Calculated results with some random noise added

orthorhombic Si2N2O, As_i in charge state -1 by approximate r2SCAN -> hopping barrier for long-range diffusion (along [0 0 1]) 1.19 eV
BN, Br atom at an interstitial site in the -1 charge state, zinc-blende by approximate HSE06 -> activation energy for migration (in all three dimensions) 4.1 eV
ZrN [Fm-3m], Mn migration by the vacancy mechanism, rock-salt, on Zr's site, paired with a vacancy of Zr by approximate r2SCAN (remark: The lowest form has the vacancy as far from the guest as the definition allows, so they may repel, and be kept together only by the definition) -> migration barrier (in all three dimensions) 3.77 eV
polar orthorhombic HfO2, 0 state of Ni atom at an interstitial site by approximate r2SCAN -> kinetic barrier to long-range diffusion (along [0 0 1]) 1.11 eV
TaN [P-6m2], C_N bound to a nearest-neighbour N vacancy, WC-type by approximate r2SCAN -> hopping barrier for long-range diffusion (within the (0 0 1) plane) 4.67 eV
W, H in interstitial configuration, bcc by approximate r2SCAN -> migration energy (in all three dimensions) 0.3 eV